Estimates, from a fitted model

# ML-estimated formation enthalpy [eV/atom]; ML-estimated room-temperature thermal conductivity [W/mK]
AlGeSe3 = -0.69, 2.1
ZrNi$_{2}$Si = -0.78, 10
Rb$_{4}$CoTeSe$_{2}$ = -1.06, 0.9
Al4ZrO8 = -3.52, 4.9
Yb$_{2}$Bi$_{6}$ = -0.49, 16
LiCoN$_{2}$ = -0.23, 23
Lu5Tl3 = -0.45, 7.6
Li$_{8}$Er$_{6}$PbO$_{15}$ = -2.94, 2.3
CeZr2O6 = -3.73, 4.8
GaI = -0.43, 1.1
SrMnBr$_{4}$ = -1.80, 0.9
Ta$_{4}$Zn = -0.04, 17
YPd = -0.86, 48
Nb$_{1.93}$Ge$_{2.07}$ = -0.47, 15
CoP6 = -0.29, 12
NaBeAsO$_{3}$ = -2.13, 2.4